At the ML-r2SCAN+rVV10 level, Ag(111) bonded to BN(110) (zinc blende structure) shows a film–substrate separation of 2.49 angstrom.

According to ML-r2SCAN+rVV10, Pb(001) bonded to C-terminated Ti3AlC(111) (antiperovskite type) has a film–substrate separation of 1.81 angstrom.

At the ML-r2SCAN+rVV10 level, Pb(001) on Li2O(111) (antifluorite structure) shows a film–substrate separation of 2.93 angstrom.

According to ML-r2SCAN+rVV10, Pd(001) on PtSi(210) (MnP structure) has a film–substrate separation of 1.41 angstrom.

At the ML-r2SCAN+rVV10 level, Rh(001) bonded to Mo2C(101) (ζ-Fe2N type) shows a film–substrate separation of 1.66 angstrom.

At the ML-r2SCAN+rVV10 level, La(001) on TiO2-ended SrTiO3(001) (cubic perovskite structure) shows a film–substrate separation of 1.69 angstrom.

According to ML-r2SCAN+rVV10, Ir(001) bonded to YTaO4(−111) (M′-fergusonite type) has a film–substrate separation of 1.73 angstrom.

At the ML-r2SCAN+rVV10 level, Ta(110) bonded to WSi2(101) (molybdenum disilicide type) shows a film–substrate separation of 1.89 angstrom.